Values estimated by a neural network for known or invented materials:

With ML-HSE06, we obtain for the (0001) surface of Sr6N3I2Br (space group P-3m1) (from the bulk band edges) an electron affinity of 3.0 eV.

With ML-PBEsol, we obtain for LiPd2Be (space group P3) a density of 7.7 g/cm³.

With ML-r2SCAN shifted to the HSE06 gap, we obtain for Ba7Bi2Se6F8 (space group C2/m) an estimated onset above band gap of 0.13 eV.

Calculations on Na3Ga2(PO4)3 (space group Ia-3d) with ML-HSE06 yield an estimated least direct gap of 6.3 eV.

Calculations on Zn2Ru (space group I4/mmm) with ML-r²SCAN yield a cohesive energy of 3.1 eV/atom.

Calculations on Hf6Hg3PbN4 (space group Cmc21) with ML-r²SCAN yield a states at Fermi level of 0.27 per eV per atom.

With ML-r2SCAN+rVV10, we obtain for Al7N10 (space group R32) a vibrational free energy (1000 K) of -95 meV/atom.

With ML-r²SCAN, we obtain for Ba3Nb3VZn4Ag (space group R3m) a width of hyperbolic range of 0.00 eV.